Values estimated by a neural network for materials that may not exist:

ML-r²SCAN+rVV10 run on Cd1 Cs1 Li1 Te2 in I4̄m2 finished: hole mass = 0.8 m_e
ML-r²SCAN+rVV10 run on amorphous Ge₀.₀₈As₀.₁₁Te₀.₈₁ (remark: a learned potential made the glass) finished: density = 5.5 g/cm³
ML-r²SCAN+rVV10 run on amorphous Sn73As27 oxynitride with 47% N (remark: a learned potential made the glass) finished: formation energy = -0.9 eV/atom
ML-r²SCAN+rVV10 run on Ni(001) on Sr2TiO4(001) (K2NiF4 structure) (remark: this method failed a lab check) finished: work of separation = 1.3 J/m²
ML-r²SCAN+rVV10 run on YMg3AsP2 in P3m1 finished: formation energy = -1.1 eV per atom
ML-r²SCAN run on HfO₂ with a Sb₃Au overlayer, with 7 interfacial O atoms per nm² (remark: a learned potential made the glass; this method failed a lab check) finished: effective work function = 5.3 eV
ML-r²SCAN run on C16 Cd7 Sc1(1 1̄ 0) surface in P1 finished: surface energy = 0.5 J/m²
ML-r²SCAN run on Cu1 Li3 Mn4 P4 in P4/nmm finished: shear modulus = 41 GPa
ML-r²SCAN run on amorphous silicon lanthanum scandium oxynitride (La/(Si+La+Sc) = 0.27, Sc/(Si+La+Sc) = 0.09, N/(N+O) = 0.34) (remark: a learned potential made the glass) finished: formation energy = -2.5 eV/atom
ML-GGA-PBEsol run on Au1 In1 Ni3 Zn1 in F4̄3m finished: shear modulus = 41 GPa
ML-HSE06 with spin–orbit coupling run on InAs/Al₀.₁₈₇₅In₀.₈₁₂₅As heterojunction on InP₀.₃₁₂₅Sb₀.₆₈₇₅(001) (remark: this method failed a lab check) finished: electron barrier from the first layer into the second = 0.2 eV
ML-r²SCAN+rVV10 with HSE06 band edges run on single-layer PdS₂/Fe(100) interface (remark: this method failed a lab check) finished: electron barrier = 1.1 eV